Q: What does ML-r2SCAN with HSE06 band edges give for a vanadium substitutional on hafnium in Hf1 O7 Si2 Sn1 in C2, #5 (remark: further charges may be stable)?
A: The transition level above valence band (+1/0) is 0.71 eV.

Q: What does ML-r2SCAN with HSE06 band edges give for the Hf<sub>Lu</sub> defect in lutetium niobate (LuNbO<sub>4</sub>) in C2/c, #15 (remark: further charges may be stable)?
A: The transition level above valence band (+1/0) is 4.32 eV.

Q: What does ML-r2SCAN with HSE06 band edges give for the V<sub>Hf</sub> defect in Cs1 Hf6 N1 O11 in C2/c, #15 (remark: further charges may be stable)?
A: The transition level above valence band (+1/0) is 1.20 eV.

Q: What does ML-r2SCAN with HSE06 band edges give for the Si<sub>Rb</sub> defect in rubidium orthosilicate (Rb<sub>4</sub>SiO<sub>4</sub>) in Cmcm, #63 (remark: further charges may be stable)?
A: The transition level above valence band (+1/0) is 3.41 eV.